# Surrogate-model predictions for known or invented materials (not simulated directly)

| Crystal | Method | Remark | Young's modulus [GPa] |
|---|---|---|---|
| non-crystalline Sb$_{0.38}$Te$_{0.38}$Se$_{0.24}$ | ML-r2SCAN+rVV10 | a learned potential made the glass | 20.4 |
| non-crystalline Ba$_{0.88}$Si$_{0.12}$O$_{1.12}$ | ML-r2SCAN+rVV10 | a learned potential made the glass | 39.6 |
| non-crystalline Al$_{0.61}$Si$_{0.26}$Y$_{0.13}$O$_{1.63}$ | ML-r2SCAN+rVV10 | a learned potential made the glass | 116 |
| non-crystalline Ge$_{0.84}$Ti$_{0.16}$O$_x$ | ML-r2SCAN+rVV10 | a learned potential made the glass | 45.8 |
| non-crystalline La$_{0.72}$Al$_{0.22}$Zr$_{0.06}$O$_{1.53}$ | ML-r2SCAN+rVV10 | a learned potential made the glass | 87 |
| non-crystalline Mg$_{0.59}$Y$_{0.41}$O$_{1.2}$ | ML-r2SCAN+rVV10 | a learned potential made the glass | 116 |
| non-crystalline silicon-carbon-nitrogen-hydrogen (7 at.% Si, 60 at.% C, 7 at.% N and 26 at.% H, density 2.512 g/cm³) | ML-r2SCAN+rVV10 | a learned potential made the glass | 276 |
| amorphous Te72B28 at 2.467 g/cm³ | ML-r2SCAN+rVV10 | a learned potential made the glass | 37.8 |
| a-Ni$_{0.72}$Zn$_{0.17}$Ti$_{0.11}$ | ML-DFT (r2SCAN) | a learned potential made the glass; the modulus is about 15% above a fully relaxed glass's | 118 |
| non-crystalline Si$_{0.54}$B$_{0.26}$Mg$_{0.2}$O$_{1.67}$ | ML-r2SCAN+rVV10 | a learned potential made the glass | 61 |
| amorphous N69P16W8Ta7 | ML-DFT (r2SCAN) | a learned potential made the glass; the modulus is about 15% above a fully relaxed glass's | 107 |
| amorphous La55B36Ge9 oxide | ML-r2SCAN+rVV10 | a learned potential made the glass | 74 |
| non-crystalline carbon-hydrogen (78 at.% C and 22 at.% H, density 2.269 g/cm³) | ML-r2SCAN+rVV10 | a learned potential made the glass | 274 |
| a-Co$_{0.5}$B$_{0.33}$Ni$_{0.17}$ | ML-DFT (r2SCAN) | a learned potential made the glass; the modulus is about 15% above a fully relaxed glass's | 193 |
| amorphous Zr₀.₄La₀.₃₇Ba₀.₁₄Ge₀.₀₉O₁.₆₇₅ | ML-r2SCAN+rVV10 | a learned potential made the glass | 85 |
| non-crystalline Zn$_{0.72}$W$_{0.1}$Ge$_{0.1}$Si$_{0.08}$O$_{1.38}$ | ML-r2SCAN+rVV10 | a learned potential made the glass | 80 |
| non-crystalline C$_{0.86}$B$_{0.08}$Zr$_{0.06}$ (density 2.998 g/cm³) | ML-r2SCAN+rVV10 | a learned potential made the glass | 563 |
| amorphous Si35H56Mo9 at 2.347 g/cm³ | ML-r2SCAN+rVV10 | a learned potential made the glass | 112 |
| non-crystalline silicon-hydrogen (89 at.% Si and 11 at.% H, density 2.199 g/cm³) | ML-r2SCAN+rVV10 | a learned potential made the glass | 102 |
| amorphous S50Nb50 oxide | ML-r2SCAN+rVV10 | a learned potential made the glass | 52.3 |
| non-crystalline Fe$_{0.48}$B$_{0.46}$C$_{0.06}$ | ML-DFT (r2SCAN) | a learned potential made the glass; the modulus is about 15% above a fully relaxed glass's | 239 |
| non-crystalline Hf$_{0.59}$Zr$_{0.31}$Y$_{0.1}$O$_{1.95}$ | ML-r2SCAN+rVV10 | a learned potential made the glass | 143 |
| amorphous In37Sr25La20B18 oxynitride with 42% N | ML-r2SCAN+rVV10 | a learned potential made the glass | 64 |
| amorphous Si54B37Al4Zr5 oxynitride with 16% N | ML-r2SCAN+rVV10 | a learned potential made the glass | 68 |
| amorphous Sb37As30Nb22Ge11 | ML-r2SCAN+rVV10 | a learned potential made the glass | 57 |
| non-crystalline In$_{0.5}$Ba$_{0.36}$Ta$_{0.1}$Si$_{0.04}$O$_{1.44}$ | ML-r2SCAN+rVV10 | a learned potential made the glass | 63 |
| a-Co$_{0.31}$Fe$_{0.29}$B$_{0.28}$Ti$_{0.12}$ | ML-DFT (r2SCAN) | a learned potential made the glass; the modulus is about 15% above a fully relaxed glass's | 192 |
| non-crystalline S$_{0.62}$B$_{0.31}$Te$_{0.07}$ | ML-r2SCAN+rVV10 | a learned potential made the glass | 17.5 |
| non-crystalline Mo$_{0.72}$Ti$_{0.15}$Si$_{0.1}$N$_{0.03}$ | ML-DFT (r2SCAN) | a learned potential made the glass; the modulus is about 15% above a fully relaxed glass's | 170 |
| amorphous La66Si25Mg9 oxynitride with 43% N | ML-r2SCAN+rVV10 | a learned potential made the glass | 86 |
| non-crystalline Y$_{0.61}$Hf$_{0.25}$Si$_{0.1}$Ti$_{0.04}$O$_{1.7}$ | ML-r2SCAN+rVV10 | a learned potential made the glass | 118 |
| non-crystalline Al$_{0.81}$La$_{0.19}$O$_x$ | ML-r2SCAN+rVV10 | a learned potential made the glass | 123 |